Estimates from a network trained on simulations for known or invented materials (not calculations).

Within ML-r²SCAN, tetragonal Cr2IrRh (I-4m2, No. 119) is found to have a plasma frequency of 4.4 eV.

ScNiGa2 on CdS(10-10) was studied in ML-r²SCAN, where its interfacial energy equals -0.4 J m-2.